Surrogate-model predictions for materials that may not exist (not calculations)

Compound	Symmetry	System	Functional	Remark	Result
Ba3ZrO5	#71	-	ML-r2SCAN	without LO-TO splitting	top zone-centre optical mode 654 cm^-1
PtCoO2/N-terminated diamond(110) Schottky junction	-	-	ML-r²SCAN with HSE06 band edges	this method failed a lab check	E_c − E_F at the interface 2.9 eV
dysprosium sesquioxide	#206	gold in an interstitial position, in the growth that favours it most	ML-r²SCAN with HSE06 band edges	further charges may be stable	ΔH_f (E_F = E_VBM + E_g/2) 3.8 eV
SnC3O8	#71	single C ↔ Sn site swap, charge: 0	ML-r2SCAN	-	antisite pair formation energy (nearby sites) 4.1 eV
elemental tantalum	#229	isolated Cu impurity	ML-r2SCAN	-	solution energy relative to the elemental solute 0.7 eV
ScGaF6	#17	-	ML-r2SCAN	-	shear modulus 44 GPa
glassy silicon indium tellurium oxide (Si0.75In0.13Te0.12O1.935)	-	-	ML-r2SCAN	a learned potential made the glass	static relative permittivity 5.7
YSe	Fm-3m	-	ML-r²SCAN+rVV10	-	formation energy -2.0 eV per atom